Machine-learning estimates for possibly hypothetical materials (not first-principles results):

We ran ML-r2SCAN+rVV10 on orthorhombic BaCaMnS3 (space group Pnma, No. 62) (temperature: 300 K) and found that its isotopically pure lattice thermal conductivity is 2.3 W/(m K).